Estimated by a model fitted to DFT

Q: What does ML-predicted r2SCAN+rVV10 give for Pmmn Ag3Sn(001) on P21/m Pt6Si5(001)?
A: The work of separation is 2.33 J/m².